ML estimates for possibly hypothetical materials (not first-principles results):

ML-r2SCAN+rVV10 with HSE06 band edges run on tetragonal Ba₂ZnN₂(001)/hexagonal MoSe₂(0001), lattice match 2 finished: valence band lineup (Ba₂ZnN₂ measured from MoSe₂) = 0.72 eV
ML-r2SCAN+rVV10 with HSE06 band edges run on orthorhombic ScAlN₂(010) [wurtzite (10-10)]/tetragonal Th₂N₂Te(102) finished: valence band lineup (ScAlN₂ measured from Th₂N₂Te) = -1.32 eV
ML-r2SCAN+rVV10 with HSE06 band edges run on rhombohedral RbLaSe₂(0001)/α-SeO₂(100) finished: valence band lineup (RbLaSe₂ measured from SeO₂) = 4.06 eV
ML-r2SCAN+rVV10 with HSE06 band edges run on P63/mmc CaIn2P2(0001) on R-3c CaCO3(10-14) finished: valence band lineup (CaIn₂P₂ measured from CaCO₃) = 4.00 eV
ML-r2SCAN+rVV10 with HSE06 band edges run on K2NiF4-type Ba₂ZrS₄(001)/bixbyite Gd₂O₃(110) (remark: 4f levels left out) finished: valence band lineup (Ba₂ZrS₄ measured from Gd₂O₃) = 1.42 eV
ML-r2SCAN+rVV10 with HSE06 band edges run on Pnma La2TiO5(100) on Fm-3m TmN(100) (remark: 4f levels left out) finished: valence band lineup (La₂TiO₅ measured from TmN) = -2.77 eV
ML-r2SCAN+rVV10 with HSE06 band edges run on Pnma NdGaO3(100) on Pnma LaFeO3(110) (remark: 4f levels left out) finished: valence band lineup (NdGaO₃ measured from LaFeO₃) = -1.10 eV
ML-r2SCAN+rVV10 with HSE06 band edges run on C2/c BiVO4(010) on Fd-3m La2Sn2O7(100) finished: valence band lineup (BiVO₄ measured from La₂Sn₂O₇) = 0.25 eV
ML-r2SCAN+rVV10 with HSE06 band edges run on P63mc ZnO(10-10) on I4/mmm La2O2Te(101) finished: valence band lineup (ZnO measured from La₂O₂Te) = -2.00 eV
ML-r2SCAN+rVV10 with HSE06 band edges run on spinel MgSc₂S₄(100)/tetragonal Sr₂TiO₄(001) finished: valence band lineup (MgSc₂S₄ measured from Sr₂TiO₄) = 0.16 eV
ML-r2SCAN+rVV10 with HSE06 band edges run on high-temperature BaGeO₃(001)/monoclinic HfSe₃(001) finished: valence band lineup (BaGeO₃ measured from HfSe₃) = -1.11 eV
ML-r2SCAN+rVV10 with HSE06 band edges run on orthorhombic BiNbO₄(100)/cubic MgSe(100) finished: valence band lineup (BiNbO₄ measured from MgSe) = -2.37 eV
ML-r2SCAN+rVV10 with HSE06 band edges run on ilmenite-type CaSnO₃(01-12)/tetragonal Ba₂ZnN₂(110) finished: valence band lineup (CaSnO₃ measured from Ba₂ZnN₂) = -2.78 eV
ML-r2SCAN+rVV10 with HSE06 band edges run on Fm-3m LiF(100) on C2/m As2Te3(100) finished: valence band lineup (LiF measured from As₂Te₃) = -4.66 eV
ML-r2SCAN+rVV10 with HSE06 band edges run on trigonal GaPO₄(10-10)/tetragonal BaSe₃(100) finished: valence band lineup (GaPO₄ measured from BaSe₃) = -4.35 eV
ML-r2SCAN+rVV10 with HSE06 band edges run on Cmcm KCuO2(110) on I-42d CuInS2(110) finished: valence band lineup (KCuO₂ measured from CuInS₂) = -1.63 eV
ML-r2SCAN+rVV10 with HSE06 band edges run on cubic NaCl(110)/tetragonal AlInAs₂(100) [zincblende (110)] finished: valence band lineup (NaCl measured from AlInAs₂) = -4.38 eV
ML-r2SCAN+rVV10 with HSE06 band edges run on high-temperature BaSiO₃(001)/tetragonal Ba₂ZnN₂(101) finished: valence band lineup (BaSiO₃ measured from Ba₂ZnN₂) = -3.50 eV
ML-r2SCAN+rVV10 with HSE06 band edges run on orthorhombic Ag₂O₃(010)/cubic InAs(110) finished: valence band lineup (Ag₂O₃ measured from InAs) = -1.11 eV
ML-r2SCAN+rVV10 with HSE06 band edges run on Fm-3m SrS(100) on R-3m CdCN2(11-20) finished: valence band lineup (SrS measured from CdCN₂) = 0.09 eV
ML-r2SCAN+rVV10 with HSE06 band edges run on orthorhombic Sr₃GeO(100)/t-ZrO₂(001) finished: valence band lineup (Sr₃GeO measured from ZrO₂) = 5.33 eV
ML-r2SCAN+rVV10 with HSE06 band edges run on tetragonal Cu₂ZnGeS₄(001)/tetragonal TeO₂(110) finished: valence band lineup (Cu₂ZnGeS₄ measured from TeO₂) = 1.60 eV
ML-r2SCAN+rVV10 with HSE06 band edges run on trigonal MgCl₂(0001)/orthorhombic LaFeO₃(100) finished: valence band lineup (MgCl₂ measured from LaFeO₃) = -2.51 eV
ML-r2SCAN+rVV10 with HSE06 band edges run on Fd-3m C(100) on P-43m Cu3VSe4(110) finished: valence band lineup (C measured from Cu₃VSe₄) = -0.60 eV
ML-r2SCAN+rVV10 with HSE06 band edges run on F-43m BeSe(110) on Fd-3m Si(110) finished: valence band lineup (BeSe measured from Si) = -1.36 eV
ML-r2SCAN+rVV10 with HSE06 band edges run on R3m RbIO3(11-20) on Pm-3m BaSnO3(100) finished: valence band lineup (RbIO₃ measured from BaSnO₃) = -0.28 eV
ML-r2SCAN+rVV10 with HSE06 band edges run on trigonal HfS₂(0001)/cubic InP(110) finished: valence band lineup (HfS₂ measured from InP) = -1.13 eV
ML-r2SCAN+rVV10 with HSE06 band edges run on P4/mmm K2PdCl4(111) on P42/mnm SnO2(100) finished: valence band lineup (K₂PdCl₄ measured from SnO₂) = 1.43 eV
ML-r2SCAN+rVV10 with HSE06 band edges run on Pna21 ZnSiN2(010) on P42/nmc ZrO2(100) finished: valence band lineup (ZnSiN₂ measured from ZrO₂) = 1.74 eV
ML-r2SCAN+rVV10 with HSE06 band edges run on Immm Rb2PtS2(001) on F-43m LuNiSb(110) finished: valence band lineup (Rb₂PtS₂ measured from LuNiSb) = -0.97 eV
ML-r2SCAN+rVV10 with HSE06 band edges run on Pnma Mg2SiO4(100) on I4/mcm Ba3SiO5(001) finished: valence band lineup (Mg₂SiO₄ measured from Ba₃SiO₅) = -2.58 eV
ML-r2SCAN+rVV10 with HSE06 band edges run on cubic CsF(110)/rhombohedral IrF₃(01-12) finished: valence band lineup (CsF measured from IrF₃) = -0.88 eV